We used a machine-learned model to estimate what the named method would give for every value below; these are not calculations or measurements. Some random noise has been added.

The value we adopt for the surrogate r2SCAN+rVV10 relaxed separation energy per unit area of the Ta(110)/rhombohedral trifluoride-type AlF3(01-12) boundary decorated with a sheet density of 1.2e15 F atoms per cm² (remark: this method failed a lab check: a work of adhesion's change between two substrates) is 1.2 J/m2.
For the impurity-modified work of separation of the Ba(110)/MgSiN2(100) (β-NaFeO2 structure) interface after the addition of Al at 2/3 monolayer coverage (remark: not checked against measurements), surrogate r2SCAN yields 1.04 J/m2.
In the surrogate r2SCAN description of the Au(001)-on-C-ended tungsten carbide-type WC(0001) interface carrying F at a coverage of 0.82 ML (remark: not checked against measurements), the relaxed work of separation is 0.13 J/m².
When Au(001) on HfSiO4(100) (zircon structure) with B at an areal density of 8.9 nm^-2 between them (remark: this method failed a lab check: a work of adhesion's change between two substrates) is treated with surrogate r2SCAN+rVV10, the work of separation after relaxation is about 1.2 J/m².
Result for the interface between Re(0001) and MnP-type PdSi(011) containing Al at 5.7 atoms per nm² (remark: this method has passed no lab check, and failed one on pairs that react), surrogate r2SCAN+rVV10 level, work of separation (relaxed, with the impurity staying on whichever surface gives the lower energy): 3.5 J/m2.
The surrogate r2SCAN+rVV10 value of the relaxed work of separation (impurity left on the energetically preferred surface) for Cu3Au(111) on rhombohedral trifluoride-type AlF3(10-10) with 8.3 S atoms per square nanometre where the two meet (remark: this method failed a lab check: a work of adhesion's change between two substrates) is about 0.4 J/m².
The work of separation (relaxed, with the impurity staying on whichever surface gives the lower energy) obtained with surrogate r2SCAN for TiN(001) deposited over Cl at 1/3 monolayer coverage on LaAlO3(11-20) (rhombohedral perovskite structure) (remark: not checked against measurements) is about 0.3 J/m².
For a system consisting of the CoAl(110)/B-ended aluminium diboride-type ScB2(0001) stack with a sheet density of 5.9e14 N atoms per cm² between the layers (remark: not checked against measurements), the surrogate r2SCAN relaxed separation work is 1.6 J/m².
Within the surrogate r2SCAN approximation, the work of separation (relaxed, with the impurity staying on whichever surface gives the lower energy) for Ti-ended Mn5Si3-type Ti5Si3(10-11) covered first with 6.6e14 N atoms per square centimetre and then with Zn(0001) (remark: not checked against measurements) takes the value about 0.9 J/m².
In this work, the relaxed work of separation (cost per unit area of detaching the film, with the impurity on the more favourable face) for the Cd(0001)/B-ended aluminium diboride-type HfB2(0001) boundary decorated with Mn at an areal density of 13.7 nm^-2 (remark: not checked against measurements) at the surrogate r2SCAN level is 2.43 J/m².
The entry for a film of Sb(0001) on Si-ended W5Si3-type W5Si3(110) with 12.0 atoms of S per square nanometre at the interface (remark: not checked against measurements) records the surrogate r2SCAN relaxed separation work (lower of the values for leaving the impurity on the film or on the substrate) as 0.05 J/m².
When the interface between In(101) and fluorite-type CeO2(111) containing B at an areal density of 3.4 nm^-2 (remark: this method failed a lab check: a work of adhesion's change between two substrates) is treated with surrogate r2SCAN+rVV10, the work of separation (relaxed separated slabs minus the joined interface, per unit area, with the impurity on its preferred side) is 1.0 J/m2.
Density functional theory with surrogate r2SCAN puts the impurity-modified work of separation for the Cr(110)/rock salt-type TaN(001) boundary decorated with 10.4 atoms/nm² of C (remark: not checked against measurements) at about 3.6 J/m2.
The surrogate r2SCAN functional places the relaxed work of separation (impurity left on the energetically preferred surface) for CuPd(110) on Mo2N(001) (anti-anatase structure) with a sheet density of 4.2e14 S atoms per cm² trapped beneath the film (remark: not checked against measurements) at 1.4 J/m2.
